Values estimated by a neural network for possibly hypothetical materials (not first-principles results):

1. Sr2ZnSn2O7 (P-421m): ML-r2SCAN high-frequency dielectric constant 3.45
2. Bi3GaO6 (Cmc21): ML-HSE06, on the structure from r2SCAN high-frequency dielectric constant 5.29
3. CaSiO$_3$ (monocalcium silicate) (Pm-3m, #221): ML-PBEsol+U high-frequency dielectric constant 3.81
4. C$_{14}$H$_{21}$N$_3$OS (P-1, #2): ML-r2SCAN clamped-ion permittivity ε$_∞$ computed with the r2SCAN functional 2.80
5. ordered La$_2$Se$_{1.5}$S$_{1.5}$ (Pmc2$_1$, #26): ML-HSE06 high-frequency dielectric constant 7.10
6. Ag$_3$As$_2$Au$_5$Se$_3$S$_4$ (C2/c, #15): ML-r2SCAN clamped-ion permittivity ε$_∞$ computed with the r2SCAN functional 10.1
7. Mg5CdN4 (Pmmn): ML-r2SCAN clamped-ion permittivity ε$_∞$ computed with the r2SCAN functional 5.65
8. Sr$_2$Ca$_3$V$_3$O$_{13}$ (P-3, #147): ML-HSE06 high-frequency dielectric constant 3.30
9. K$_4$SrCr$_3$O$_{12}$ (Cm, #8): ML-HSE06 high-frequency dielectric constant 2.71
10. Lu$_2$Sr$_2$O$_7$ (Cm, #8): ML-r2SCAN high-frequency dielectric constant 3.61
11. Cs3NaSn3O8 (P4/nbm): ML-r2SCAN clamped-ion permittivity ε$_∞$ computed with the r2SCAN functional 3.18
12. C16H12Cd3N2O16 (P-1): ML-HSE06 high-frequency dielectric constant 2.86